Estimated by a model fitted to DFT

Calculations on substitutional Ag on the Hf site in the first coordination shell of a single N interstitial in monoclinic HfO2 in P21/c with ML-predicted HSE06 yield a binding energy (positive if they attract) (Ag_Hf(-3) + N_i(-1) → Ag_Hf–N_i(-4)) of -0.21 eV.